Estimates, from a fitted model

# ML-estimated electrical resistivity [μΩ-cm]; ML-estimated bulk modulus B [GPa]; ML-estimated linear thermal expansion coefficient [10⁻⁶/K]; ML-estimated Debye θ [kelvins]
La$_4$Ni$_4$Pb is 134, 58, 14.2, 180
PtP is 52, 186, 8.5, 270
Ir$_2$In$_8$S is 231, 80, 13.5, 200
FeSbPt$_2$ is 87, 175, 12.8, 200
CoPd$_2$ is 9.1, 182, 15.0, 330
Nb$_{0.68}$Ta$_{0.17}$CrSb is 152, 137, 10.8, 340
Lu3Ir3O11 is 411, 205, 6.7, 360
Y$_3$Ag$_4$Sn$_4$ is 42.4, 75, 16.1, 260
Ni$_2$BiP$_2$ is 37.7, 114, 12.5, 290
Sb$_5$Au is 96, 50, 15.0, 180
Al$_3$Tl$_2$Fe$_9$Ni$_3$ is 85, 122, 14.1, 320
ErFe4As12 is 322, 123, 11.0, 410
SrCu$_2$P$_2$ is 48.4, 80, 16.7, 340
Co2CuMo3 is 47.9, 235, 9.0, 410
NiCo$_2$Ge is 30.1, 200, 13.4, 370
GdAl1.23Si0.77 is 65, 83, 12.8, 380
Pd$_{2.14}$Mg$_{0.86}$ is 14.5, 138, 13.8, 290
Rh0.68Pb2.32 is 89, 54, 18.4, 130
SmZrV$_6$Sn$_6$ is 157, 117, 10.3, 380
RuBi$_2$ is 146, 87, 12.5, 200
LuAl2Ni5 is 30.8, 149, 12.2, 380
Hf0.9Zr0.1Si2 is 42.9, 140, 10.0, 480
CeRu₉Ga₄ is 122, 210, 9.1, 320
Ir$_{0.94}$Te$_{0.06}$ is 15.4, 318, 6.2, 360
Sr$_3$Sn$_{13}$Os$_4$ is 230, 78, 13.0, 220
BiAs is 108, 44.3, 12.7, 170
Co$_3$C$_2$ is 66, 248, 10.4, 530
Fe2Cs3Br is 150, 9.1, 37.2, 91
CsNi$_2$S$_2$ is 186, 34.3, 26.5, 200
Ba$_3$Rh$_4$Sn$_{13}$ is 116, 68, 14.9, 220
ErPPt (Pnma) is 112, 146, 11.1, 270
PtIn3 (P42/mnm) is 71, 90, 14.7, 220